Every entry in this file is a machine-learned estimate of what the listed functional would return, not a calculated or measured result. Some random noise has been added.

In the case of the interface between Sn(100) and rock salt-type SrO(110) containing Si at a dose of 8.9e14 cm^-2 (remark: not checked against measurements), the work of separation from ML-r2SCAN is 0.64 J/m².
The entry for an interface holding 9.4e14 Cl atoms per square centimetre between CuZn(110) and N-ended tungsten carbide-type TaN(0001) (remark: not checked against measurements) records the ML-r2SCAN interfacial work of separation as about 0.1 J/m2.
This section concerns Cd(0001) on B-ended Ta2B(001) (CuAl2 structure) with Si impurities at 1.1e15 cm⁻² where the two meet (remark: not checked against measurements), whose relaxed separation energy per unit area in ML-r2SCAN is 0.7 J/m².
What does ML-r2SCAN+rVV10 give for the work of separation of Sn(100) in contact with SnO2(101) (rutile structure) across an interface containing H at 0.83 monolayer coverage (remark: this method failed a lab check: a work of adhesion's change between two substrates)? about 0.3 J/m².
For reference, the ML-r2SCAN+rVV10 film-substrate work of separation (including relaxation, with the impurity remaining on the surface where it is more stable) for TiN(001) bonded to rutile-type TiO2(100) with a sheet density of 1.4e15 C atoms per cm² in between (remark: this method failed a lab check: a work of adhesion's change between two substrates) is 0.2 J/m2.
Within ML-r2SCAN, the interfacial work of separation (both surfaces relaxed, impurity retained by the one that binds it more strongly) for Ir(111) on VN(001) (rock salt structure) with 7.6 atoms/nm² of Cl trapped beneath the film (remark: not checked against measurements) comes to about 0.5 J/m2.
Going by ML-r2SCAN, the relaxed separation work for the W(110)/Mo-ended CuAl2-type Mo2B(001) interface with 6.5 atoms/nm² of C (remark: not checked against measurements) should be 4.7 J/m².
[ML-r2SCAN] The relaxed separation energy per unit area for Ag(001) in contact with rhombohedral MoB2-type MoB2(10-14) across an interface containing 1.1e15 B atoms per square centimetre (remark: not checked against measurements) is 1.73 J/m².
In the ML-r2SCAN+rVV10 description of the interface between Sn(100) and ZnO(10-10) (wurtzite structure) containing F at an areal density of 3.4 nm^-2 (remark: this method failed a lab check: a work of adhesion's change between two substrates), the relaxed work of separation (impurity left on the energetically preferred surface) is 1.1 J/m2.
Modelling CuZn(110) bonded to CoSi(110) (FeSi structure) with S at a dose of 9.2e14 cm^-2 in between (remark: this method has passed no lab check, and failed one on pairs that react) with ML-r2SCAN+rVV10, one finds that the relaxed film-substrate work of separation is 1.4 J/m2.
We consider the Nb(110)/MoO2(010) (tugarinovite structure) stack with 1/3 ML of Ti between the layers (remark: not checked against measurements), for which the ML-r2SCAN work of separation (relaxed, with the impurity staying on whichever surface gives the lower energy) is about 3.4 J/m2.
The table lists the ML-r2SCAN relaxed film-substrate work of separation for the Nb(110)/lithium niobate-type LiTaO3(10-10) stack with C at an areal density of 3.6 nm^-2 between the layers (remark: not checked against measurements) as 1.5 J/m2.
The ML-r2SCAN+rVV10 work of separation for Ta(110) on TiO2-ended cubic perovskite-type SrTiO3(001) with 7.2 S atoms per square nanometre where the two meet (remark: this method failed a lab check: a work of adhesion's change between two substrates) is 0.9 J/m2.
For Sn(100)/NbN(001) (rock salt structure) with 0.90 ML of H between film and substrate (remark: not checked against measurements), the ML-r2SCAN work of adhesion (energy per area to part the interface into relaxed surfaces, leaving the impurity where the energy is lower) is 0.16 J/m².
ML-r2SCAN predicts the relaxed separation work for Ni(111) on rutile-type IrO2(110) with 8.8 atoms of C per square nanometre trapped beneath the film (remark: not checked against measurements) to be 2.5 J/m2.
